These calculated values have been blurred a little, so none is exact.

Going by approximate r2SCAN+rVV10, the work of separation for F-43m CdTe(110) on F-43m GaN(110) should be 1.27 J/m².
Going by approximate r2SCAN+rVV10, the work of separation for cubic MnS(100)/rhombohedral InSe(0001) should be about 0.7 J/m².
At the approximate r2SCAN+rVV10 level, the work of separation for Pt(111) on top of α-MoB-type MoB(110) (remark: this method failed its lab check) is about 4.38 J/m².
The work of separation that approximate r2SCAN+rVV10 assigns to Ir(111) on top of wurtzite-type BeO(10−10) (remark: this method failed a lab check: a work of adhesion's change between two substrates) is about 0.55 J/m².
